monolayer arsenene contacted by NiSi₂(110); ML-r²SCAN+rVV10; work of separation without relaxation 0.63 J m-2
body-centered cubic Nb, barium dissolved at low concentration; ML-DFT (r2SCAN); solution energy referenced to the solute's elemental chemical potential 4.02 eV
Mg2PbSnP4 (space group I-4), (110) surface; ML-DFT (r2SCAN); surface formation energy 0.74 J m-2
hexagonal Pd₃Th (space group P6₃/mmc); ML-DFT (r2SCAN); bulk modulus B_0 150 GPa
interface of In₀.₁₈₇₅Al₀.₈₁₂₅N with Cd₀.₂₅Zn₀.₇₅O, pseudomorphic on ZnO(0001); ML-HSE06 with spin–orbit coupling (remark: this method failed a lab check); E_c(second layer) - E_c(first layer) -1.23 eV
rhombohedral B₄C (space group R3̄m), silicon-for-carbon substitution (Si_C), in the growth regime where the defect forms most readily; ML-r²SCAN with HSE06 band edges (remark: further charges may be stable); formation energy for E_F in the middle of the band gap 0.35 eV
monoclinic Zn₂CdS₃ (space group Cc), rhodium-for-zinc substitution (Rh_Zn); ML-hybrid DFT (HSE06) (remark: further charges may be stable); (0/1-) charge transition level above the VBM 2.27 eV
Al₀.₆₈Si₀.₃₂O₀.₈₃N₀.₅₅₃ glass; ML-DFT (r2SCAN) (remark: a learned potential made the glass); predicted electronic gap counting tail states 3.21 eV
Th6Ti3W3C4 (space group I41/a); ML-DFT (r2SCAN); G-modulus 52 GPa
interface of GaAs₀.₄₃₇₅P₀.₅₆₂₅ with GaP, pseudomorphic on In₀.₁₈₇₅Al₀.₈₁₂₅P(001); ML-HSE06 with spin–orbit coupling (remark: this method failed a lab check); E_c(second layer) - E_c(first layer) -0.23 eV
Co2SbCr3Se8 (space group R-3m); ML-DFT (r2SCAN); bulk modulus B_0 70 GPa
monoclinic BeNa₂B₂O₅ (space group C2/c); ML-DFT (r2SCAN); effective mass of electrons 0.57 m0
crystalline RuC/a-ZrO₂ interface, with 7 O/nm² at the interface; ML-DFT (r2SCAN) (remark: a learned potential made the glass); ideal work of separation with unrelaxed surfaces 2.66 J m-2
monoclinic Cu₄In₃Nb₃O₁₈ (space group C2/m), (201̄) slab; ML-DFT (r2SCAN); surface formation energy 0.88 J m-2
rhombohedral Sn₃As₂S₃ (space group R3m); ML-r²SCAN+rVV10; heat of formation -0.29 eV per atom
Mg2Ca6P (space group Fm-3m); ML-DFT (r2SCAN); Drude plasma energy ħΩ_p 3.06 eV